Surrogate-model predictions

We ran estimated HSE06 on a B dopant on an Y site neighboring a C dopant on an Y site (B_Y–C_Y) in cubic yttrium oxide and found that its binding energy (positive if they attract) (Fermi level at the conduction band's bottom) is 0.54 eV.
When a Ca dopant on a Si site neighboring an O dopant on a C site (Ca_Si–O_C) in 4H-silicon carbide is calculated with estimated HSE06, the binding energy (positive if they attract) (Fermi level at the conduction band's bottom) is 2.2 eV.
We ran ML-HSE06 on a Zr dopant on a Si site neighboring a Si interstitial (Zr_Si–Si_i) in alpha-quartz silica and found that its binding energy (positive if they attract) (Zr_Si(0) + Si_i(+2) → Zr_Si–Si_i(+2)) is 0.54 eV.
We ran ML-predicted HSE06 on Ge on Hf's site next to Y on Hf's site in HfSiO4 (space group I41/amd) and found that its binding energy (positive if they attract) (Ge_Hf(+1) + Y_Hf(0) → Ge_Hf–Y_Hf(+1)) is 0.25 eV.
We ran ML-predicted r2SCAN on interstitial Fe (Fe_i) diffusion in ordered ferroelectric HZO (space group Pc) (3+ charge state) and found that its migration barrier is 2.6 eV.
We ran ML-estimated HSE06 on K at an interstitial site neighboring O at an interstitial site (K_i–O_i) in cubic diamond (carbon) and found that its binding energy (positive if they attract) (Fermi level at the valence band's top) is 0.98 eV.
When a Sn dopant on a Ge site neighboring Mn at an interstitial site (Sn_Ge–Mn_i) in rutile germanium dioxide is calculated with ML-predicted HSE06 (remark: shallow levels aren't counted), the transition level above valence band (+4/+3) is 0.42 eV.
When a Te dopant on a P site neighboring K at an interstitial site (Te_P–K_i) in cubic gallium phosphide is calculated with estimated HSE06, the binding energy (positive if they attract) (between neutral defects) is -0.24 eV.
We ran ML-HSE06 on a C dopant on a F site neighboring a Nb dopant on a Ca site (C_F–Nb_Ca) in cubic CaF2 (calcium fluoride) (space group Fm-3m) and found that its binding energy (positive if they attract) (C_F(+2) + Nb_Ca(+2) → C_F–Nb_Ca(+4)) is 0.2 eV.
When a P dopant on a N site neighboring a Si dopant on a N site (P_N–Si_N) in 2H-aluminum nitride is calculated with estimated HSE06, the binding energy (positive if they attract) (P_N(+1) + Si_N(+3) → P_N–Si_N(+4)) is 0.78 eV.
We ran ML-estimated HSE06 on a Cl dopant on an O site neighboring a Li dopant on an Al site (Cl_O–Li_Al) in corundum (alumina) and found that its binding energy (positive if they attract) (Cl_O(+1) + Li_Al(-2) → Cl_O–Li_Al(-1)) is 1.76 eV.
We ran ML-HSE06 on a Nb dopant on an In site neighboring a Re dopant on an In site (Nb_In–Re_In) in bixbyite indium oxide and found that its binding energy (positive if they attract) (between neutral defects) is -0.13 eV.
When a B dopant on a Ga site neighboring a Sr dopant on a Ga site (B_Ga–Sr_Ga) in wurtzite gallium nitride (space group P63mc) is calculated with surrogate HSE06, the binding energy (positive if they attract) (B_Ga(0) + Sr_Ga(0) → B_Ga–Sr_Ga(0)) is 1.02 eV.
When a Mo dopant on a Hf site neighboring an O interstitial (Mo_Hf–O_i) in monoclinic hafnium oxide (space group P21/c) is calculated with ML-predicted HSE06, the binding energy (positive if they attract) (Fermi level at the conduction band's bottom) is -0.38 eV.
When interstitial Se (Se_i) diffusion in wurtzite zinc oxide (space group P63mc) (neutral charge state) is calculated with ML-HSE06, the migration barrier is 0.84 eV.
We ran surrogate HSE06 on Pt at a substitutional site neighboring vanadium at an interstitial site in diamond cubic silicon and found that its binding energy (positive if they attract) (Pt_Si(-1) + vanadium_i(+1) → Pt_Si–vanadium_i(0)) is 1.47 eV.
When an As dopant on a N site neighboring a S dopant on a N site (As_N–S_N) in orthorhombic Si2N2O (disilicon dinitride oxide) (space group Cmc21) is calculated with estimated HSE06 (remark: shallow levels aren't counted), the transition level above valence band (+1/-1) is 4.77 eV.
When P at a substitutional site neighboring Te at a substitutional site (P_Ge–Te_Ge) in diamond-cubic germanium is calculated with ML-HSE06, the binding energy (positive if they attract) (P_Ge(+1) + Te_Ge(+2) + 2 e⁻ → P_Ge–Te_Ge(+1)) is 0.33 eV.
We ran ML-predicted HSE06 on Cl on O's site next to interstitial F in hexagonal La2O3 (space group P-3m1) (remark: shallow levels aren't counted) and found that its transition level below conduction band (+2/0) is 4.23 eV.
We ran estimated HSE06 on a Ge dopant on a Ti site neighboring C at an interstitial site (Ge_Ti–C_i) in rutile (titanium dioxide) and found that its binding energy (positive if they attract) (Ge_Ti(0) + C_i(+4) → Ge_Ti–C_i(+4)) is 0.31 eV.
We ran estimated HSE06 on a Cd dopant on a Ga site neighboring F at an interstitial site (Cd_Ga–F_i) in zinc-blende gallium antimonide (space group F-43m) (remark: shallow levels aren't counted) and found that its transition level above valence band (0/-2) is 0.33 eV.
When an O dopant on a Te site neighboring a Zn vacancy (O_Te–V_Zn) in cubic zinc telluride is calculated with ML-HSE06, the binding energy (positive if they attract) (between neutral defects) is 0.47 eV.
We ran estimated HSE06 on a Li dopant on an In site neighboring a Ti dopant on a Zn site (Li_In–Ti_Zn) in monoclinic InGaZnO4 (IGZO) (space group P2/m) (ordered arrangement of the alloy atoms) (remark: shallow levels aren't counted) and found that its transition level above valence band (+2/+1) is 0.11 eV.
We ran ML-r2SCAN on interstitial Hf (Hf_i) diffusion in orthorhombic yttrium fluoride (space group Pnma) (4+ charge state) and found that its migration barrier is 2.29 eV.
We ran surrogate HSE06 on a F dopant on an As site neighboring C at an interstitial site (F_As–C_i) in cubic boron arsenide and found that its binding energy (positive if they attract) (F_As(+1) + C_i(0) → F_As–C_i(+1)) is 2.17 eV.
We ran estimated HSE06 on Hf on La's site next to Zn on Al's site in rhombohedral LaAlO3 (space group R-3c) and found that its binding energy (positive if they attract) (Hf_La(+1) + Zn_Al(0) → Hf_La–Zn_Al(+1)) is 0.29 eV.
We ran ML-HSE06 on a K dopant on a Zr site neighboring a Zr vacancy (K_Zr–V_Zr) in monoclinic zirconia (space group P21/c) and found that its binding energy (positive if they attract) (K_Zr(-3) + v_Zr(0) → K_Zr–v_Zr(-3)) is 1.82 eV.
We ran surrogate HSE06 on an Al dopant on a W site neighboring a Cd dopant on a W site (Al_W–Cd_W) in 2H-tungsten disulfide (remark: shallow levels aren't counted) and found that its transition level above valence band (0/-1) is 0.02 eV.
When a Ti dopant on a W site neighboring O at an interstitial site (Ti_W–O_i) in 2H-tungsten diselenide is calculated with ML-HSE06, the binding energy (positive if they attract) (between neutral defects) is 0.59 eV.
We ran estimated r2SCAN on diffusion of Se-site F via Se vacancies in zinc-blende ZnSe (space group F-43m) (3+ charge state) and found that its migration barrier is 1.5 eV.
When a C dopant on an O site neighboring a Mg dopant on a Sn site (C_O–Mg_Sn) in rutile tin dioxide is calculated with surrogate HSE06, the binding energy (positive if they attract) (Fermi level at the conduction band's bottom) is 1.51 eV.
When Ba migration by the vacancy mechanism in TiSi2 (space group Fddd) (C54, on Si's site, paired with a vacancy of Si) is calculated with ML-r2SCAN, the migration barrier is 1.89 eV.